Rough figures, taken from calculations and perturbed at random.

For the zinc–tantalum complex (Zn_Sn–Ta_Sn) in rutile tin dioxide (#136), we find the approximate PBE0 binding energy (positive if they attract) (Ta_Sn(+1) + Zn_Sn(-2) → Ta_Sn–Zn_Sn(-1)) to be about 1.3 eV.
If approximate HSE06 is used for Si in place of Al or In at the interface of In0.5Al0.5As on InP(001) (1.43×10¹⁴ per cm²), the resulting energy relative to the main interface site (in place of In, in the interior of In0.5Al0.5As) is about 0.19 eV.
Modelling GeSe(001) on Sr₂Nb₂O₇(010) with approximate r²SCAN+rVV10, one finds that the work of separation is about 0.2 J/m².
Q: What is the approximate HSE06 metastable transition level below conduction band (0/-1) for As on C's site next to Ge on C's site in C (Fd-3m) (remark: As_C–Ge_C(-1) has rearranged away from the named sites; the host may rearrange around As_C–Ge_C(-1))? A: about 1.5 eV.
In this work, the free energy of segregation to grain boundaries for the Ti host with Cu solute at T = 450 K at the approximate r²SCAN level is -0.3 eV.
Question: For the Ir(111)/1L-GeSe junction, what is the unrelaxed work of separation in approximate r²SCAN+rVV10? Answer: about 1.86 J/m².
Entry for Hf on Zr's site next to Mg on Zr's site in monoclinic ZrO2 (P21/c) (remark: the host may rearrange around Hf_Zr–Mg_Zr(+1)): approximate PBE0 transition level above valence band (+1/0) = 0.54 eV.
Based on approximate r²SCAN, the solute-vacancy binding energy (positive if they attract) for migration of the Mn_Pt–V_Pt pair in Pt (platinum) (remark: In r2SCAN the guest polarises the host, so that the supercell has 16 Bohr magnetons at the lowest form, and 8 at the saddle) is estimated at about 0.0 eV.
If you need the segregation energy (from the interior of Si) for Sn in place of Ge or Si at the interface of Si0.5Ge0.5 on Si(111) (1.95×10¹⁴ per cm²) (remark: the alloy is an ordered stand-in), approximate HSE06 gives about -0.1 eV.
We consider Pnnm PtO2(110) on Fm-3m CsH(100), for which the approximate r²SCAN+rVV10 work of separation is about 1.1 J/m².
The approximate r²SCAN+rVV10 value of the unrelaxed work of separation for the Hf(101̄0)/1L-PtS₂ junction (remark: the sheet didn't stay whole) is about 7.44 J/m².
For the hydrogen–tungsten complex (Hᵢ–W_Hf) in HfZrO₄ (HZO) (#7, an ordered alloy), the transition level below conduction band (+1/0) at the approximate HSE06 level of theory is 1.50 eV.
The table lists the approximate r²SCAN segregation energy (from the interior of In0.25Ga0.75As) for the In₀.₂₅Ga₀.₇₅As/GaAs(001) heterojunction with an interfacial Cu interstitial (0.78×10¹⁴ per cm²) as 0.05 eV.
